Surrogate-model predictions

formula & method & remark & work of separation [J/m²] \\
\hline
V3Sn(110)/β-W(110) interface & ML-r2SCAN+rVV10 & - & 6.7 \\
Zr3Ge(100)/NaCl(100) interface & ML-r2SCAN+rVV10 & this method failed a lab check: work of separation & 0.8 \\
Mo2N(001)/PtGeSe(010) interface & ML-r2SCAN+rVV10 & this method failed a lab check: work of separation & 2.1 \\
Bi4Se3(0001)/LaSe(100) interface & ML-r2SCAN+rVV10 & - & 0.9 \\